Surrogate-model predictions

Within estimated HSE, a defect pair of substitutional boron on the aluminum site and substitutional zinc on the aluminum site in alpha-Al2O3 is found to have an association energy (positive means attraction) for B_{Al}^{2-} + Zn_{Al}^{-} → (B_{Al}–Zn_{Al})^{3-} of -0.38 eV.